These calculated values have been blurred a little, so none is exact

Formula	Case	Functional	Result
alpha-quartz SiO2	Ge_Si-Cu_i complex	approximate HSE06	reaction energy gain for Ge_Si(0) + Cu_i(+2) → Ge_Si–Cu_i(+2) 0.25 eV
wurtzite GaN	nearest-neighbor pair of zinc at a gallium site and substitutional boron on the gallium sublattice	approximate HSE06	complex binding energy for total charge -1 0.22 eV